Approximate values from a learned model for materials that may not exist

The (100) surface of Y2CdGe2 (space group P4/mbm) was studied in ML-r²SCAN, where its work function equals 3.93 eV. Within ML-r²SCAN, the (101) As₂U surface (space group P4/nmm) is found to have a work function of 4.74 eV. Within ML-r²SCAN, Fe₄N₁₂Re₂Zn₃ (space group Amm2) is found to have a mean lattice thermal conductivity with one isotope of each element at 300 K by the Boltzmann equation in r2SCAN of 9.0 W/(m K). Within ML-r²SCAN, Na₂O₆TeZr (space group R3) (remark: without LO-TO splitting) is found to have a top optical phonon of 752 cm-1. VSb2 on 3C-SiC(110) was studied in ML-r²SCAN with HSE06 band edges (remark: this method failed a lab check), where its electron barrier equals 0.44 eV. Within ML-r²SCAN, the (112̄2) C₂Re₃ surface (space group P6₃/mmc) is found to have a work function of 4.95 eV. BaSn(H2PO2)6 (space group R-3) was studied in ML-HSE06, where its electronic permittivity equals 2.48. Within ML-r²SCAN, the (1̄11) Ca₃MgO₂₀Zr₇ surface (space group P1) is found to have an ionization energy of 5.92 eV. The Ac–Sc antisite pair in AcGeO₅Sc (space group C2/c) (charge: 0) was studied in ML-r²SCAN, where its energy to exchange two nearby atoms equals 2.49 eV. Within ML-r²SCAN, Cs₂F₆KRb₃ (space group C2/m) is found to have a hole mass of 5.8 m_e. R-3m Y2C(10-14) on Cmce Ta3I7(001) was studied in ML-r²SCAN+rVV10 with HSE06 band edges (remark: this method failed a lab check), where its electron barrier equals 0.56 eV. Within ML-r²SCAN, amorphous La79Zn21 oxynitride with 49% N (remark: a learned potential made the glass) is found to have a static dielectric constant of 27.5.